Q: What does ML-r2SCAN+U give for the (10-1) face of Te2Se2O3 [P21, no. 4] (from the bulk band edges)?
A: The ionization energy is 5.87 eV.

Task: estimate the ML-r2SCAN result for a-Hf0.7Lu0.3O1.85 (remark: a learned potential made the glass).
Answer: static dielectric constant 17.8

Task: estimate the ML-r2SCAN+rVV10 result for Ni2MnTe6 [Pmmn, no. 59].
Answer: formation energy -0.24 eV/atom

Task: estimate the ML-r2SCAN result for MgTcN3 [Aem2, no. 39].
Answer: formation energy -0.26 eV/atom

Task: estimate the ML-r2SCAN with HSE06 band edges result for Sc3CoC4 on Si(110), with Ca segregated at the interface (remark: this method failed a lab check).
Answer: electron barrier 0.37 eV

Task: estimate the ML-r2SCAN result for the (10-10) face of Hg2AlPSe2 [P63mc, no. 186].
Answer: ionization energy 5.56 eV

Q: What does ML-r2SCAN give for Zr5ON4 [Immm, no. 71]?
A: The phonon-limited resistivity at 300 K is 24.3 μΩ cm.

Task: estimate the ML-r2SCAN result for Cu/Ba site exchange in Ba8Cu3HgW4O24 [P21/c, no. 14] (charge: 0).
Answer: energy to exchange two nearby atoms 2.64 eV